Surrogate-model predictions

estimated HSE06 hybrid DFT predicts that Be_C–K_i in 3C-carborundum has a binding energy E_b (positive means attraction) for Be_C[2−] + K_i[+] → (Be_C-K_i)[−] of 1.63 eV.
ML-estimated HSE06 hybrid DFT gives W_Hf–Cu_i in monoclinic hafnium(IV) oxide a binding energy E_b (positive means attraction) for W_Hf[0] + Cu_i[+] → (W_Hf-Cu_i)[+] of 0.39 eV.